Estimates, from a fitted model

# ML-estimated volume per atom [Å³]; ML-estimated thermal conductivity [W/(m K)]; ML-estimated bulk modulus K [gigapascals]; ML-estimated formation enthalpy [eV per atom]
Ni0.28TeZn0.72, 25.6 2.1 46.8 -0.42
Na2CrC3SeN3, 17.39 1.8 22.2 -0.21
As5NiH20NO22, 9.92 1.7 32.8 -1.15
RbCu3Sb3O8F6, 13.57 2.4 60 -1.80
Br7C6SOF, 23.0 0.9 8.2 -0.15
MnB2Mo2 (space group P4/mbm), 10.64 32 272 -0.45
antimony monohydride (SbH), 19.95 9 14.5 0.17
Mg2K2Se6I6N6O3, 29.5 0.9 13.1 -0.47
Ta0.2Nb0.8P2, 15.48 11 179 -0.76
AgLiMo3F11, 13.31 1.6 47.5 -2.49
CsSrTmSi3O9, 15.17 1.6 79 -3.32
Hg2AgPS4, 22.9 0.38 37.7 -0.29
Co2Sr2ClF7, 14.86 1.5 64 -3.09
SbLi10C3BrO3, 12.96 2.0 40.6 -1.23
ZrTl2TeSe4, 28.4 0.52 28.3 -0.72
Ca2PIO4 (space group Pbcm), 16.62 2.1 58 -2.96
NbO0.04S0.96Se, 20.6 4.3 46.6 -1.10
KEu5Cl14, 25.2 1.1 34.1 -2.56
EuPd2Pb2 (space group P4/nmm), 23.7 16 70 -0.61
CeRh2Ge2, 17.93 14 123 -0.91
InNa3S9C3, 22.5 1.2 15.3 -0.50
Mg3TeP2Ca3O14, 12.19 1.6 100 -2.89
WMgGe2, 17.17 5.8 124 -0.09
GaH2P3Se10, 24.6 1.2 17.2 -0.23